# Predictions of a model fitted to DFT for possibly hypothetical materials (not calculations)

We ran ML-r2SCAN with HSE06 band edges on NbH2 on AlN(0001) (remark: this method failed a lab check) and found that its n-SBH is 1.75 eV.

We ran ML-r2SCAN with HSE06 band edges on ZrIr2 deposited on ZnO (10-10) (remark: this method failed a lab check) and found that its n-SBH is -0.27 eV.

When WIr3 deposited on ZnO (10-10) is calculated with ML-r2SCAN with HSE06 band edges (remark: this method failed a lab check), the n-SBH is 0.06 eV.

When NbS deposited on Si (001) is calculated with ML-r2SCAN with HSE06 band edges (remark: this method failed a lab check), the n-SBH is 0.25 eV.

We ran ML-r2SCAN with HSE06 band edges on Nb3Ga2 deposited on InAlP2 (001) (remark: this method failed a lab check) and found that its n-SBH is 1.01 eV.

We ran ML-r2SCAN with HSE06 band edges on W5Si3 on Si(110) (remark: this method failed a lab check) and found that its n-SBH is 0.54 eV.

We ran ML-r2SCAN with HSE06 band edges on VB2 on Ge(001) (remark: this method failed a lab check) and found that its n-SBH is 0.60 eV.

When OsO2 deposited on CdS (000-1) is calculated with ML-r2SCAN with HSE06 band edges (remark: this method failed a lab check), the n-SBH is 0.79 eV.

We ran ML-r2SCAN with HSE06 band edges on Zr5Te4 on β-Ga2O3(-201) (remark: this method failed a lab check) and found that its n-SBH is -0.22 eV.

When PtIn2 deposited on ZnO (10-10) is calculated with ML-r2SCAN with HSE06 band edges (remark: this method failed a lab check), the n-SBH is 0.08 eV.

When VNi2 deposited on Si (110) is calculated with ML-r2SCAN with HSE06 band edges (remark: this method failed a lab check), the n-SBH is 0.55 eV.

We ran ML-r2SCAN with HSE06 band edges on TaGe2 deposited on H-terminated diamond (001) (remark: this method failed a lab check) and found that its n-SBH is 4.91 eV.

We ran ML-r2SCAN with HSE06 band edges on YCu5 on SiGe(001) (remark: this method failed a lab check) and found that its n-SBH is 0.38 eV.

When Ti3Pd5 deposited on AlN (0001) is calculated with ML-r2SCAN with HSE06 band edges (remark: this method failed a lab check), the n-SBH is 2.85 eV.

We ran ML-r2SCAN with HSE06 band edges on Ni3Si deposited on CdS (000-1) (remark: this method failed a lab check) and found that its n-SBH is 0.37 eV.

We ran ML-r2SCAN with HSE06 band edges on Hf2Ni deposited on GaP (001) (remark: this method failed a lab check) and found that its n-SBH is 1.04 eV.